Approximate values: calculated results with some random noise added.

In this work, the valence band offset (In₄Sn₃O₁₂ relative to CdAs₂) for In₄Sn₃O₁₂(001) on CdAs₂(100) at the approximate r2SCAN+rVV10 with HSE06 band edges level is -3.1 eV.
What does approximate r2SCAN+rVV10 with HSE06 band edges give for the valence band offset (Ge relative to Th₃N₄) of Ge(111) on Th₃N₄(0001)? 0.7 eV.
When GdTaO₄(001) on Sb₂Te₃(0001) (remark: 4f levels left out) is treated with approximate r2SCAN+rVV10 with HSE06 band edges, the valence band offset (GdTaO₄ relative to Sb₂Te₃) is -3.06 eV.
Checked the approximate r2SCAN+rVV10 with HSE06 band edges valence band offset (BN relative to GeSb₂Te₄) for hexagonal BN(0001) on GeSb₂Te₄(0001) and got -2.5 eV.
Within the approximate r2SCAN+rVV10 with HSE06 band edges approximation, the valence band offset (CaCN₂ relative to CdTe) for CaCN₂(01-12) on CdTe(110) takes the value about -0.88 eV.
Turning to Te₃SeO₈(001) on BaBr₂(101), the approximate r2SCAN+rVV10 with HSE06 band edges valence band offset (Te₃SeO₈ relative to BaBr₂) amounts to 0.33 eV.
Approximate r2SCAN+rVV10 with HSE06 band edges | I41/a BaWO4(001) on P21/c ZnAs2(100) | valence band offset (BaWO₄ relative to ZnAs₂) | about -4.21 eV
For the valence band offset (LaSeF relative to SrZn₂As₂) of LaSeF(0001) on SrZn₂As₂(0001), approximate r2SCAN+rVV10 with HSE06 band edges yields about -0.99 eV.
According to approximate r2SCAN+rVV10 with HSE06 band edges, the valence band offset (InSe relative to CdS) for InSe(0001) [P-6m2] on cubic CdS(111)A equals -0.57 eV.
